Learned estimates of DFT results

Compound, Space group, System, Theory, Remark, Result
AgAlTeS, #9, Ag vacancy, ML-r2SCAN with HSE06 band edges, further charges may be stable, transition level ε(0/−) measured from the VBM 0.17 eV
Ir(001) on NaCl(110) (rock salt type), -, -, ML-r2SCAN+rVV10, this method failed a lab check, reversible work per unit area to separate the interface into two free surfaces 0.78 J m-2
InGaP (56.25% In)/In₀.₁₂₅Ga₀.₈₇₅P₀.₈₇₅Sb₀.₁₂₅ interface grown on GaP(001), -, -, ML-HSE06 with spin–orbit coupling, this method failed a lab check, CBO (In₀.₁₂₅Ga₀.₈₇₅P₀.₈₇₅Sb₀.₁₂₅ relative to In₀.₅₆₂₅Ga₀.₄₃₇₅P) 0.07 eV
potassium dysprosium bismuth selenide (K₄Dy₃BiSe₈), #166, -, ML-r²SCAN, -, effective hole mass 0.89 m₀
"Pm-3m Sr3BiN(100) on Fd-3m Si(100), fit 2", -, -, ML-r2SCAN+rVV10 with HSE06 band edges, -, VBO (Sr₃BiN relative to Si) 0.28 eV
Si-La-Sc-O glass (cation ratio Si:La:Sc = 72:24:4), -, -, an ML model of a learned potential, -, dens. 3.31 g/cm3
Ni₆RhRe₅ intermetallic, #71, -, ML-r²SCAN, -, estimated band gap 0.00 eV
two-layer SbOCl₂ slab, -, -, ML-r2SCAN+rVV10, this method failed a lab check, energy per unit area required to separate the layers 0.220 J m-2
LaPtAl4, Cmcm, -, ML-r²SCAN, -, ω_p 4.20 eV
Pb₄In₃ScO₄(GaO₃)₄, #14, -, ML-r2SCAN+U+rVV10, -, formation energy from the elements -1.98 eV atom⁻¹
NaTiS(AsS4), P21/c, (100) surface, ML-r2SCAN+rVV10, -, ionization potential (IP) 6.00 eV
ordered Ga₀.₈₇₅Al₀.₁₂₅Sb, #216, interstitial H, "an ML model of the study of a defect (r2SCAN+rVV10, against HSE06's band edges)", further charges may be stable, "formation energy of the defect with the Fermi level at mid-gap, under growth conditions that favour it 1.93 eV"